Predictions of a model fitted to DFT for materials that may not exist (not first-principles results):

compound; theory; interfacial energy per unit area (γ_int) [J/m²]
YZn–InGaP2 (110) interface; ML-r2SCAN; -1.56
ZrB2–diamond (111) interface; ML-r2SCAN; 3.83
MoN on InGaP2(110); ML-r2SCAN; -2.15
Ti3SiC2–O-terminated diamond (111) interface; ML-r2SCAN; -6.82
HfN on ZnTe(110); ML-r2SCAN; 1.11
PtSi–InAs (001) interface; ML-r2SCAN; 0.70
YPd3–ZnTe (001) interface; ML-r2SCAN; 0.19
Hf5Ga3–AlGaN2 (10-10) interface; ML-r2SCAN; 0.10
ZrZn–β-Ga2O3 (001) interface; ML-r2SCAN; -2.62
NbCr2–AlGaN2 (0001) interface; ML-r2SCAN; 1.04
NiZn–SiGe (110) interface; ML-r2SCAN; 0.52
Ta2Co on CdSe(10-10); ML-r2SCAN; 0.69
In–ZnSe (110) interface; ML-r2SCAN; 0.02
TaGe2–4H-SiC (0001) interface; ML-r2SCAN; 2.24
Ru2B3–Si (111) interface; ML-r2SCAN; 0.83
VSi2–InGaAs2 (001) interface; ML-r2SCAN; 1.62
ZrRuSi on Ge(110); ML-r2SCAN; 0.87
Sc2Pt–BP (001) interface; ML-r2SCAN; 0.31
Ba–GaAs (001) interface; ML-r2SCAN; -2.39
MgIr2–β-Ga2O3 (001) interface; ML-r2SCAN; 0.30
ZrTe3 on GaSb(001); ML-r2SCAN; 0.41
Ni3Sb–AlGaN2 (10-10) interface; ML-r2SCAN; 1.75
Ag3Sb–AlN (0001) interface; ML-r2SCAN; 1.89
Rh–InAlP2 (110) interface; ML-r2SCAN; -1.30
ScPd3 on InAlAs2(110); ML-r2SCAN; 0.40
PdCu–3C-SiC (001) interface; ML-r2SCAN; 0.67
HfPd3 on InGaP2(110); ML-r2SCAN; 1.00
MoB on CdSe(000-1); ML-r2SCAN; 1.76
LaC2 on F-terminated diamond(111); ML-r2SCAN; -4.95
IrGa–Ga2AsSb (110) interface; ML-r2SCAN; 0.57
ZrN–InP (110) interface; ML-r2SCAN; 1.48
PtSn–ZnTe (001) interface; ML-r2SCAN; 0.89